Values estimated by a neural network

We ran ML-r²SCAN on the VNbSe₄(0001) surface [#187] and found that its surface energy is 0.1 J/m2.
We ran ML-r²SCAN on the AuCa₅Si₂(001) surface [#140] and found that its surface energy is 0.7 J/m2.
We ran ML-GGA-PBEsol on Co₂YSi₂ [#166] and found that its room-temperature resistivity is 14 micro-ohm cm.
When an YTe/AlN(0001) Schottky contact is calculated with ML-r2SCAN with HSE06 band edges (remark: this method failed a lab check), the n-type SBH is 1.2 eV.